Surrogate-model predictions

1. MoP (0001)/KBrO3 (11-20): ML-estimated r²SCAN+rVV10 (remark: this method failed a lab check: work of separation) work of separation 5.2 J/m²
2. Ag (110)/Sc2C (0001): ML-estimated r²SCAN+rVV10 work of separation 2.6 J/m²
3. YGe3 (001)/CoAl (111): ML-estimated r²SCAN+rVV10 work of separation 4 J/m²
4. Ca2Sn (001)/SrSi6N8 (010): ML-estimated r²SCAN+rVV10 work of separation 1.7 J/m²
5. Zn (0001)/LaCd (100): ML-estimated r²SCAN+rVV10 work of separation 2.1 J/m²
6. TiN (100)/Na3OCl (100): ML-estimated r²SCAN+rVV10 (remark: this method failed a lab check: work of separation) work of separation 1.7 J/m²
7. YZn (111)/LuIr2 (111): ML-estimated r²SCAN+rVV10 work of separation 4.8 J/m²
8. CrSb (10-10)/Ba3MgNb2O9 (11-20): ML-estimated r²SCAN+rVV10 (remark: this method failed a lab check: work of separation) work of separation 1 J/m²
9. Al(001) on TiAl-ended Ti3AlC(001) (antiperovskite structure): ML-estimated r²SCAN+rVV10 (remark: this method has passed no lab check, and failed one on pairs that react) work of separation 2.5 J/m²
10. SrTl (110)/CuAl (001): ML-estimated r²SCAN+rVV10 work of separation 2.2 J/m²
11. Ag (111)/TaAs (103): ML-estimated r²SCAN+rVV10 work of separation 1.6 J/m²
12. NbGe2 (10-10)/Ir (100): ML-estimated r²SCAN+rVV10 work of separation 4.5 J/m²